Read every value below as a machine-learned estimate of what the stated method would give, not as a calculation or measurement. Some random noise has been added.

The ML-predicted r2SCAN value of the interfacial dopant segregation energy for the Ag_i defect at the interface between Ir2Si and Ge(110) (remark: an idealized interface) is about -2.3 eV.
In ML-predicted r2SCAN, the segregation energy (dopant energy at the best interface site minus that inside the semiconductor) associated with In occupying one Si site at an interface site in the Mo2C/SiGe(001) stack (remark: an idealized interface) is -1.3 eV.
Note that the ML-predicted r2SCAN dopant segregation energy for an interface between Pd2Si and Ge(111) containing Al occupying one Ge site (remark: an idealized interface) is -0.79 eV.
Our ML-predicted r2SCAN estimate of the segregation energy (best interface site versus semiconductor bulk, negative values favour pile-up) for an interstitial Li atom at the interface between Ti2Pd (relaxed from COD 1522585) and Ge(111) (remark: an idealized interface) is about -0.6 eV.
Our ML-predicted r2SCAN estimate of the minimum segregation energy (interface minus semiconductor interior, at the most favourable site) for an extra Ag atom between lattice sites at the ErAs/Si(001) interface (remark: an idealized interface) is about -3.00 eV.
The segregation energy (dopant energy at the best interface site minus that inside the semiconductor) obtained with ML-predicted r2SCAN for the Ti interstitial at the junction of Pt2Si and Si(111) (remark: an idealized interface) is -2.4 eV.
The ML-predicted r2SCAN value of the dopant segregation energy (positive if the dopant prefers the semiconductor interior to every interface site) for Pt at an interstitial site at the interface that Si(001) forms with amorphous Ta0.7Ga0.3O2.2 (remark: an idealized interface; a learned potential made the glass) is -1.56 eV.
The dopant segregation energy (positive if the dopant prefers the semiconductor interior to every interface site) that ML-predicted r2SCAN assigns to an interstitial Co atom in the interfacial region of PdSi/Ge(001) (remark: an idealized interface) is -2.3 eV.
In the case of one Be atom in place of a host Si atom at the interface of Si(110) with an overlayer of PdSn4 (remark: an idealized interface), the segregation energy from ML-predicted r2SCAN is -1.55 eV.
What does ML-predicted r2SCAN give for the dopant segregation energy (positive if the dopant prefers the semiconductor interior to every interface site) of interstitial H at an interface site in the In/Ge(110) stack (remark: an idealized interface)? -1.1 eV.
Going by ML-predicted r2SCAN, the energy of segregation (dopant at the optimal interface site minus dopant in the semiconductor) for a single Ru interstitial located at the Ge(111)/Ru boundary (remark: an idealized interface) should be about -2.2 eV.
The table lists the ML-predicted r2SCAN solute segregation energy (energy with the dopant at its preferred interface site less that with it in the semiconductor) for an interstitial O atom at the interface that Si(110) forms with Ni2Ge (Co2Si type) (remark: an idealized interface) as -0.2 eV.
[ML-predicted r2SCAN] The segregation energy per dopant atom for the Be-on-Ge substitution in the interfacial region of amorphous SiO2/Ge(001) (remark: an idealized interface; a learned potential made the glass) is -2.8 eV.
Estimated solute segregation energy (energy with the dopant at its preferred interface site less that with it in the semiconductor) for a single Ta interstitial at the interface of Si(001) with an overlayer of Hf4CuSi4 (remark: an idealized interface) (ML-predicted r2SCAN): -3.17 eV.
